These calculated values have been blurred a little, so none is exact.

With the approximate DFT-r2SCAN functional, the valence band offset of Ge with respect to Si₀.₂₅Ge₀.₇₅ for the interface of Ge on Si0.25Ge0.75(001) (remark: the alloy is an ordered stand-in) works out to 0.1 eV.
At the approximate DFT-r2SCAN level, the valence band offset of AlN with respect to GaN for the AlN/GaN(0001) interface is -0.45 eV.
The predicted valence band offset of In₀.₅Al₀.₅As with respect to In₀.₅Ga₀.₅As for the In₀.₅Al₀.₅As/In₀.₅Ga₀.₅As(001) interface, using approximate DFT-HSE06, is about -0.2 eV.
What does approximate DFT-r2SCAN give for the valence band offset of Si₀.₅Ge₀.₅ with respect to Si of the Si₀.₅Ge₀.₅-on-Si(001) heterojunction (remark: the alloy is an ordered stand-in)? about 0.29 eV.
In the case of the interface of AlN on GaN(0001), the valence band offset of AlN with respect to GaN from approximate DFT-r2SCAN is about -0.57 eV.
According to approximate DFT-HSE06, the valence band offset of GaAs with respect to Ge for the GaAs-on-Ge(001) heterojunction equals -0.7 eV.
In approximate DFT-HSE06, the valence band offset of In₀.₅Ga₀.₅P with respect to GaAs associated with the interface of In0.5Ga0.5P on GaAs(001) is about -0.36 eV.
Note that the approximate DFT-HSE06 valence band offset of AlN with respect to GaN for the AlN/GaN(0001) interface is -0.3 eV.
With approximate DFT-r2SCAN, the valence band offset of Ge with respect to Si for the interface of Ge on Si(110) is 0.8 eV.
For the InAs/GaSb(001) interface, the approximate DFT-HSE06 valence band offset of InAs with respect to GaSb is -0.54 eV.
The valence band offset of In₀.₅Al₀.₅P with respect to In₀.₅Ga₀.₅P for the In₀.₅Al₀.₅P/In₀.₅Ga₀.₅P(001) interface, according to approximate DFT-r2SCAN, is -0.1 eV.
For the interface of Si on Si0.75Ge0.25(001) (remark: the alloy is an ordered stand-in), the approximate DFT-HSE06 valence band offset of Si with respect to Si₀.₇₅Ge₀.₂₅ is -0.02 eV.
The valence band offset of Ge with respect to Si₀.₂₅Ge₀.₇₅ that approximate DFT-r2SCAN assigns to the interface of Ge on Si0.25Ge0.75(001) (remark: the alloy is an ordered stand-in) is about 0.30 eV.
In the case of the GaAs-on-Ge(001) heterojunction, the valence band offset of GaAs with respect to Ge from approximate DFT-r2SCAN is -0.74 eV.
Within approximate DFT-HSE06, the valence band offset of Al₀.₅Ga₀.₅As with respect to GaAs for the Al₀.₅Ga₀.₅As/GaAs(001) interface comes to about -0.24 eV.
Our approximate DFT-HSE06 estimate of the valence band offset of In₀.₅Al₀.₅As with respect to InP for the In₀.₅Al₀.₅As/InP(001) interface is about 0.31 eV.
Method: approximate DFT-r2SCAN; property: valence band offset of In₀.₂₅Ga₀.₇₅N with respect to GaN; structure: the In₀.₂₅Ga₀.₇₅N/GaN(0001) interface; value: about 0.2 eV.
This section concerns the Si₀.₅Ge₀.₅-on-Si(110) heterojunction (remark: the alloy is an ordered stand-in), whose valence band offset of Si₀.₅Ge₀.₅ with respect to Si in approximate DFT-HSE06 is 0.27 eV.
